# Surrogate-model predictions

When MgZrPt<sub>2</sub>Sb<sub>2</sub> (magnesium zirconium platinum antimonide) (P-4m2, No. 115) is calculated with ML-r2SCAN+rVV10, the predicted E<sub>gap</sub> is 0.5 eV. We ran ML-HSE on the (10-6) surface of LaYCrN4 (P21/m) (from the bulk band edges) and found that its valence band maximum below the vacuum level is 5.0 eV. When a hexagonal BaAg<sub>5</sub>(0001)/cubic hafnium oxide (111) Schottky contact is calculated with ML-r2SCAN+rVV10 with HSE06 band edges (remark: this method failed a lab check), the n-SBH is 1.0 eV. When the interchange of one Zn atom and one N atom in GaNO<sub>3</sub>Zn<sub>3</sub> (P3m1, No. 156) (charge: 0) is calculated with ML-r²SCAN, the E<sub>f</sub> (close antisite pair) is 8.0 eV. We ran ML-r2SCAN+rVV10 on YIn<sub>3</sub>Te<sub>6</sub> (yttrium indium telluride) (Fddd, No. 70) and found that its ΔE<sub>f</sub> is -0.7 eV/atom. When Er3Si5 on AlGaN2(000-1) is calculated with ML-r2SCAN with HSE06 band edges (remark: this method failed a lab check; 4f levels left out), the n-SBH is 1.2 eV. When a H<sub>i</sub> center in palmierite-type strontium orthovanadate is calculated with ML-r2SCAN with HSE06 band edges (remark: further charges may be stable), the (1+/0) charge transition level above the VBM is 3.8 eV. We ran ML-r2SCAN+rVV10 with HSE06 band edges on iridium(001) on top of tungsten trioxide (001) and found that its n-SBH is 0.3 eV.